# Estimates from a network trained on simulations for real and hypothetical materials (not calculations)

ML-HSE06+SOC predicts that In₀.₈₁₂₅Ga₀.₁₈₇₅As/AlAs, strained to AlAs₀.₃₇₅Sb₀.₆₂₅ (001) (remark: this method failed a lab check) has a valence-band offset (In₀.₈₁₂₅Ga₀.₁₈₇₅As minus AlAs) of 0.33 eV.

ML-HSE06+SOC gives In₀.₂₅Al₀.₆₂₅Ga₀.₁₂₅As/Al₀.₈₁₂₅Ga₀.₁₈₇₅As₀.₁₈₇₅P₀.₈₁₂₅, strained to AlP (001) (remark: this method failed a lab check) a valence-band offset (In₀.₂₅Al₀.₆₂₅Ga₀.₁₂₅As minus Al₀.₈₁₂₅Ga₀.₁₈₇₅As₀.₁₈₇₅P₀.₈₁₂₅) of 0.79 eV.

ML-HSE06+SOC predicts that CdSe/GaAs₀.₃₇₅Sb₀.₆₂₅, strained to InP (001) (remark: this method failed a lab check) has a valence-band offset (CdSe minus GaAs₀.₃₇₅Sb₀.₆₂₅) of -1.24 eV.

ML-HSE06+SOC predicts that AlAs₀.₆₂₅P₀.₃₇₅/In₀.₁₈₇₅Al₀.₈₁₂₅As₀.₇₅Sb₀.₂₅, strained to In₀.₁₂₅Ga₀.₈₇₅Sb (110) (remark: this method failed a lab check) has a valence-band offset (AlAs₀.₆₂₅P₀.₃₇₅ minus In₀.₁₈₇₅Al₀.₈₁₂₅As₀.₇₅Sb₀.₂₅) of -0.27 eV.